Predictions of a model fitted to DFT:

Co(0001) on ZnF2(110) (rutile structure) was studied in ML-r²SCAN+rVV10 with HSE06 band edges, where its φBn equals 1.7 eV.
A (10-10)-oriented surface of erbium platinum arsenide ErPtAs (P6_3/mmc) was studied in an ML model of the study of adsorption in HSE06+D4 (starting from r²SCAN's structures), where its energy of adsorption of OH from the D4-corrected HSE06 hybrid functional equals -1.9 eV.
Within ML-r2SCAN, the yttrium vanadium bismuth oxide YVBi2O7 (P1) is found to have an electronic contribution to the dielectric constant of 4.6.
two-layer CoSe was studied in ML-r²SCAN+rVV10 (remark: this method failed a lab check), where its W_sep equals 0.38 J m-2.
Within ML-r²SCAN+rVV10 with HSE06 band edges, Pnma SrRuO3(100) on Pnma LaAsTe(001) (remark: this method failed a lab check) is found to have a φBn of 0.4 eV.
amorphous SiO2/HfO2 with an oxide layer of 50% B and 50% Ca, at 10.9×10¹⁴ cations/cm² was studied in ML-r2SCAN (remark: a learned potential made the glass; this method failed a lab check; the HfO2 is largely crystalline), where its Vth shift equals -0.60 V.
Within ML-r²SCAN+rVV10 with HSE06 band edges, a Te antisite on the Mg site in magnesium beryllium telluride Mg3BeTe4 (P-43m) (remark: further charges may be stable) is found to have a trap level Et − Ev (0/-) of 1.9 eV.
Within ML-r²SCAN+rVV10, Cd(0001)/GeSe monolayer is found to have an unrelaxed work of adhesion of 0.5 J m-2.
Within ML-r2SCAN, the (40-1) surface of Ba6Sb2Pt3 (Cm) is found to have a workfunction of 2.4 eV.
Within ML-r2SCAN, the Mg-Zn-Sn compound MgZn9Sn2 (P-4m2) is found to have an E_f of 0.1 eV atom⁻¹.
Within ML-r2SCAN, a neutral vacant Ag site in Al8CuAg4Sn16Pt3 (P1) (Ag-rich) is found to have a defect formation energy of 0.6 eV.
Within ML-r²SCAN+rVV10, BaCu2Ag2SeS2 (I4cm) is found to have an E_f of -0.7 eV atom⁻¹.